Machine-learning estimates, not calculations

Within surrogate r2SCAN+rVV10, Pm-3n Nb3Au(110) on R-3c TeO3(01-12) (remark: this method failed a lab check: work of separation) is found to have a work of separation of 7.52 J/m².
Within surrogate r2SCAN+rVV10, Pnma ZrGe(010) on Fm-3m K2S(110) (remark: this method failed a lab check: work of separation) is found to have a work of separation of 1.17 J/m².
Within surrogate r2SCAN+rVV10, a Sr2Nb5O9(001)/LaH2(111) stack is found to have a work of separation of 1.19 J/m².
a HoHg(110)/AlInN2(100) [wurtzite (11-20)] stack was studied in surrogate r2SCAN+rVV10 (remark: this method failed a lab check: work of separation), where its work of separation equals 2.43 J/m².
a ZnTe(111)B/TiS2(0001) stack was studied in surrogate r2SCAN+rVV10, where its work of separation equals 0.31 J/m².
Within surrogate r2SCAN+rVV10, a Li(100)/LiPd(10-11) stack is found to have a work of separation of 1.46 J/m².
a CdCN2(01-12)/BaO2(110) stack was studied in surrogate r2SCAN+rVV10, where its work of separation equals 0.61 J/m².
Within surrogate r2SCAN+rVV10, a Ti6Ge5(010)/Nd(0001) stack is found to have a work of separation of 2.58 J/m².
a LiZn(100)/PbSe(100) stack was studied in surrogate r2SCAN+rVV10 (remark: this method failed a lab check: work of separation), where its work of separation equals 1 J/m².
Within surrogate r2SCAN+rVV10, a Mg(10-11)/ZrN(100) stack is found to have a work of separation of 1.45 J/m².
Fm-3m LaBi(100) on Pm-3m SrMg(100) was studied in surrogate r2SCAN+rVV10, where its work of separation equals 0.99 J/m².
a Fe(110)/K2Te(110) stack was studied in surrogate r2SCAN+rVV10 (remark: this method failed a lab check: work of separation), where its work of separation equals 0.87 J/m².